Surrogate-model predictions

bixbyite In2O3, Mo atom occupying an In lattice site complexed with a Si atom occupying an O lattice site; ML-estimated DFT-HSE06; Eb (neutral pair from neutral constituents, positive = bound): 2.18 eV
HfZrO4 (space group Pc), In atom occupying a Hf lattice site complexed with a P atom occupying a Hf lattice site, an ordered alloy; ML-predicted DFT-HSE06 (remark: shallow levels aren't counted); (+1/+2) defect level above the top of the valence band: 0.5 eV
sphalerite ZnTe, B atom occupying a Zn lattice site complexed with a Ge atom occupying a Zn lattice site; ML-DFT-HSE06 (remark: shallow levels aren't counted); (+1/+3) defect level below the bottom of the conduction band: 1.71 eV
C (space group Fd-3m), Al on C's site next to Ga on C's site; ML-predicted DFT-HSE06 (remark: shallow levels aren't counted); (−2/−1) defect level above the top of the valence band: 4.55 eV